- Ge1 S1 Te1 in P4$_2$mc, no. 105: ML-vdW-DF-cx estimated band gap 0.24 eV
- Ca1 O4 Sr1 Zr1 (001) in P4/nmm, no. 129: ML-r2SCAN+rVV10 ionization potential 4.69 eV
- O5 Si2 Zn1 in P6/mmm, no. 191: ML-r²SCAN electronic permittivity by r2SCAN 2.38
- Li2 Pu1 S4 Y1 in P2/m, no. 10, 300 K: ML-r2SCAN+rVV10 isotopically pure lattice thermal conductivity 2.62 W/(m K)
- GaAsSb (12.5% Sb)/ZnCdSe (81.25% Zn) heterojunction, strained to GaAs (001): ML-HSE06 + spin-orbit coupling (remark: this method failed a lab check) electron barrier from the first layer into the second -0.04 eV
- Lu1 Nb1 O4 in C2/c, no. 15, point defect Ce$_\text{Lu}$: an ML model of the study of a defect (r2SCAN, against HSE06's band edges) (remark: further charges may be stable) defect's formation energy in mid-gap, under the growth that favours it -0.30 eV
- bcc Na(100)/orthorhombic MgSiN$_2$(010) stack: ML-r2SCAN+rVV10 (remark: this method failed a lab check) work of separation 0.78 J/m²
- H15 Li1 Ti1 V2 in R3c, no. 161: ML-r2SCAN+U+rVV10 bulk modulus 35.1 GPa
- Sb2 Zn3 (001) in I4$_1$/acd, no. 142: ML-r²SCAN surface energy 0.36 J/m²
- C$_{14}$H$_{20}$N$_2$O in P$\bar{1}$, no. 2, point defect C$_\text{N}$, under the most favorable growth conditions for the defect: ML-r2SCAN with HSE06 band edges (remark: further charges may be stable) formation energy with Fermi level in mid gap 1.32 eV
- Nb2 O7 Sr2 in Ima2, no. 46: ML-r²SCAN electronic permittivity 4.56
- BaSr3Te4 in Pm-3m: ML-r2SCAN+rVV10 bulk modulus 35.5 GPa
- film of Sr(111) on N-terminated Ta$_2$N(0001): ML-r2SCAN+rVV10 (remark: this method failed a lab check) work of separation 2.06 J/m²
- Cmc21 K2Se3(010) on Ia-3 Lu2O3(110): ML-r2SCAN+rVV10 with HSE06 band edges valence offset (film less substrate) 1.57 eV
- largely disordered Y$_3$Ti–Al$_2$O$_3$ interface, with 2 interfacial O atoms per nm²: ML-r²SCAN (remark: a learned potential made the glass) unrelaxed work of separation 4.24 J/m²
- non-crystalline Zr$_{14.1}$Si$_{9.4}$Hf$_{8.4}$Y$_{1.7}$O$_{66.4}$: ML-r2SCAN+rVV10 (remark: a learned potential made the glass) formation energy -3.47 eV/atom
- monolayer ZrSe2 on Fe(110): ML-r2SCAN+rVV10 with HSE06 band edges (remark: this method failed a lab check) electron barrier 0.31 eV
- In$_{0.5}$Ga$_{0.5}$As$_{0.9375}$Sb$_{0.0625}$/InAlP (25% In) heterojunction, strained to Si$_{0.75}$Ge$_{0.25}$ (001): ML-HSE06 + spin-orbit coupling (remark: this method failed a lab check) hole barrier from the first layer into the second 1.25 eV
- Co2 H1 O5 V1 in Pnnm, no. 58: ML-r2SCAN+U hole mass 5.2 m_e
- C4 Na2 Ru1 in P2$_1$/c, no. 14: ML-HSE estimated band gap 2.05 eV
- non-crystalline gallium-silicon-tellurium-selenium (33 at.% Ga, 13 at.% Si, 16 at.% Te and 38 at.% Se): ML-r2SCAN+D3 (remark: a learned potential made the glass) formation energy -0.41 eV/atom
- Ca2YIr4Ge4 in Immm: ML-r²SCAN bulk modulus 137 GPa
- K2Co(SeO4)2·2H2O in P-1: ML-r2SCAN+U shear modulus 16.9 GPa
- marcasite-type CuSe$_2$(101)/hexagonal WS$_2$(0001) stack: ML-r2SCAN+rVV10 (remark: this method failed a lab check) work of separation 0.30 J/m²
- Al1 Bi1 Pb6 (311) in F4$_1$32, no. 210: ML-r²SCAN surface energy 0.32 J/m²
- Ca3 Mg1 Pd8 in R3m, no. 160: ML-r²SCAN estimated band gap 0.00 eV
- K2Li18Mg3Br24Cl10 in Imma: ML-r2SCAN+rVV10 shear modulus 11.4 GPa
- InAs/Al$_{0.25}$Ga$_{0.75}$As$_{0.4375}$Sb$_{0.5625}$ heterojunction, strained to GaSb (001): ML-HSE06 + spin-orbit coupling (remark: this method failed a lab check) hole barrier from the first layer into the second -0.37 eV
- Cu1 N3 Np4 in R$\bar{3}$m, no. 166, neutral point defect Vac$_\text{N}$, μ_N at the N-rich limit: ML-r²SCAN defect formation energy 3.67 eV
- Cd2 Hf1 O6 Ti1 in P4mm, no. 99, point defect C$_\text{O}$: ML-r2SCAN with HSE06 band edges (remark: further charges may be stable) transition level above valence band (+1/0) 2.66 eV
- Ca2 P2 S6 in P2$_1$/c, no. 14, phosphorus–sulfur anti-site defect pair, charge: 0: ML-r²SCAN energy to exchange two nearby atoms 4.14 eV
- In2 O6 W1 (001) in P$\bar{1}$, no. 2, from the bulk band edges: ML-r²SCAN ionization potential 7.67 eV